Within ML-r²SCAN+rVV10, the Cu(001)–ScPO₄(100) interface (remark: this method failed a lab check) is found to have an interface separation energy of 0.70 J/m².